Machine-learning estimates, not calculations

{"compound": "β-Ga2O3", "system": "extra Ni atom between lattice sites paired with the La_Ga substitutional defect at nearest-neighbour distance", "method": "ML-HSE06", "charge-conserving binding energy for La_Ga(0) + Ni_i(+1) → La_Ga–Ni_i(+1) [eV]": 0.07}
{"compound": "3C-SiC", "system": "germanium substituting for silicon next to a V_Si vacancy", "method": "ML-HSE06", "complex binding energy, Ge_Si(0) + v_Si(+1) → Ge_Si–v_Si(+1) [eV]": -0.03}
{"compound": "alpha-quartz SiO2", "space_group": "P3221", "system": "P on Si's site next to Se on O's site", "method": "estimated HSE06", "binding energy (positive if they attract) (Fermi level at the conduction band's bottom) [eV]": 1.39}
{"compound": "monoclinic HfO2", "system": "Al on the Hf sublattice directly beside one Cr atom in an interstitial position", "method": "ML-HSE06", "binding energy (attraction positive) for Al_Hf(-1) + Cr_i(-1) → Al_Hf–Cr_i(-2) [eV]": 0.34}
{"compound": "Si", "system": "indium substitutional complexed with vanadium at an interstitial site", "method": "ML-predicted DFT-HSE06", "pair binding energy (isolated defects minus complex) for (In_Si–vanadiumᵢ)⁰ from In_Si⁻¹ + vanadiumᵢ⁺¹ [eV]": 0.7}